Estimates, from a fitted model

For each compound: ML-estimated Debye temperature [kelvins]; ML-estimated Hill shear modulus [gigapascals]
Ca3Co2Ge3O12 584, 80
BeRhCe 212, 26.2
Bi2O2.3S0.7 215, 28.7
PrCr4Sb12 253, 42.2
SrO2S2 306, 22.7
ZrVAgNbHf 243, 45.5
TaNiInO6 468, 84
InCr2Nb2 389, 77